{"compound": "Pr3Ho2Ga4Si4Ni7Ag", "space_group": "P-4m2, tetragonal", "method": "ML-r2SCAN", "ħω_p [eV]": 3.85}